# Neural-network predictions for materials that may not exist

Calculations on amorphous Al₂O₃–SiO₂–BaO–Li₂O (27.8 mol% Al₂O₃, 54.3 mol% SiO₂, 13.2 mol% BaO, 4.6 mol% Li₂O) with ML-r2SCAN with HSE06's shift (remark: a learned potential made the glass; this method failed a lab check) yield a predicted Tauc gap of 6.33 eV. Calculations on amorphous TiO₂–P₂O₅–BaO (75 mol% TiO₂, 8.7 mol% P₂O₅, 16.3 mol% BaO) with ML-r2SCAN with HSE06's shift (remark: a learned potential made the glass; this method failed a lab check) yield a predicted Tauc gap of 4.20 eV. With ML-r2SCAN with HSE06's shift, we obtain for amorphous Zr₀.₄₃B₀.₃₈Si₀.₁₉O₀.₇₂N₀.₇₂ (remark: a learned potential made the glass; this method failed a lab check) a predicted Tauc gap of 3.54 eV. With ML-r2SCAN with HSE06's shift, we obtain for amorphous Si₀.₆₉Zr₀.₁₅Mg₀.₁Al₀.₀₆O₁.₅N₀.₂₄ (remark: a learned potential made the glass; this method failed a lab check) a predicted Tauc gap of 4.84 eV. With ML-r2SCAN with HSE06's shift, we obtain for amorphous SiO₂-La₂O₃-ZrO₂ (molar ratio 82.2:8.1:9.7) (remark: a learned potential made the glass; this method failed a lab check) a predicted Tauc gap of 6.14 eV. Calculations on amorphous Se₃₅Sb₂₉Te₂₉As₇ with ML-r2SCAN with HSE06's shift (remark: a learned potential made the glass; this method failed a lab check) yield a predicted Tauc gap of 0.94 eV. With ML-r2SCAN with HSE06's shift, we obtain for amorphous HfO₂-ZrO₂-TiO₂ (molar ratio 67:18:15) (remark: a learned potential made the glass; this method failed a lab check) a predicted Tauc gap of 4.38 eV. With ML-r2SCAN with HSE06's shift, we obtain for amorphous Zr13Te69Se18 (remark: a learned potential made the glass; this method failed a lab check) a predicted Tauc gap of 0.72 eV. Calculations on amorphous As₃₆Ta₂₉Te₂₀Se₁₅ with ML-r2SCAN with HSE06's shift (remark: a learned potential made the glass; this method failed a lab check) yield a predicted Tauc gap of 1.55 eV. With ML-r2SCAN with HSE06's shift, we obtain for amorphous Si₀.₉₁La₀.₀₉O₀.₆₂N₀.₈₉ (remark: a learned potential made the glass; this method failed a lab check) a predicted Tauc gap of 4.84 eV. Calculations on amorphous Se₅₁Te₂₃Nb₁₅Sb₁₁ with ML-r2SCAN with HSE06's shift (remark: a learned potential made the glass; this method failed a lab check) yield a predicted Tauc gap of 1.05 eV. With ML-r2SCAN with HSE06's shift, we obtain for amorphous Nb₂O₅–Al₂O₃–La₂O₃–SiO₂ (30.4 mol% Nb₂O₅, 25.9 mol% Al₂O₃, 22.3 mol% La₂O₃, 21.4 mol% SiO₂) (remark: a learned potential made the glass; this method failed a lab check) a predicted Tauc gap of 4.63 eV. Calculations on amorphous As9Te63Se28 with ML-r2SCAN with HSE06's shift (remark: a learned potential made the glass; this method failed a lab check) yield a predicted Tauc gap of 0.64 eV. Calculations on amorphous TiO₂-CaO (molar ratio 85:15) with ML-r2SCAN with HSE06's shift (remark: a learned potential made the glass; this method failed a lab check) yield a predicted Tauc gap of 4.12 eV. With ML-r2SCAN with HSE06's shift, we obtain for amorphous SiO₂-HfO₂-GeO₂-ZrO₂ (molar ratio 66:16:10:8) (remark: a learned potential made the glass; this method failed a lab check) a predicted Tauc gap of 6.06 eV. With ML-r2SCAN with HSE06's shift, we obtain for amorphous B₂O₃-In₂O₃ (molar ratio 60:40) (remark: a learned potential made the glass; this method failed a lab check) a predicted Tauc gap of 3.97 eV. With ML-r2SCAN with HSE06's shift, we obtain for amorphous ZrO₂-GeO₂-HfO₂ (molar ratio 55:31:14) (remark: a learned potential made the glass; this method failed a lab check) a predicted Tauc gap of 5.19 eV. With ML-r2SCAN with HSE06's shift, we obtain for amorphous Ni40Sr31Si22Ta7 oxide (remark: a learned potential made the glass; this method failed a lab check) a predicted Tauc gap of 4.61 eV. Calculations on amorphous SiO₂–Al₂O₃–B₂O₃–GeO₂ (42.1 mol% SiO₂, 17.1 mol% Al₂O₃, 14.5 mol% B₂O₃, 26.3 mol% GeO₂) with ML-r2SCAN with HSE06's shift (remark: a learned potential made the glass; this method failed a lab check) yield a predicted Tauc gap of 5.60 eV. Calculations on amorphous SiO₂–ZrO₂–ZnO (53 mol% SiO₂, 27 mol% ZrO₂, 20 mol% ZnO) with ML-r2SCAN with HSE06's shift (remark: a learned potential made the glass; this method failed a lab check) yield a predicted Tauc gap of 5.65 eV. Calculations on amorphous La84Si16 oxide with ML-r2SCAN with HSE06's shift (remark: a learned potential made the glass; this method failed a lab check) yield a predicted Tauc gap of 5.20 eV. With ML-r2SCAN with HSE06's shift, we obtain for amorphous As14Sb6Ta7Se73 (remark: a learned potential made the glass; this method failed a lab check) a predicted Tauc gap of 1.42 eV. With ML-r2SCAN with HSE06's shift, we obtain for amorphous La₂O₃-SiO₂-Al₂O₃ (molar ratio 73.6:18.2:8.2) (remark: a learned potential made the glass; this method failed a lab check) a predicted Tauc gap of 5.21 eV. With ML-r2SCAN with HSE06's shift, we obtain for amorphous Nb71Ti29 oxide (remark: a learned potential made the glass; this method failed a lab check) a predicted Tauc gap of 4.11 eV.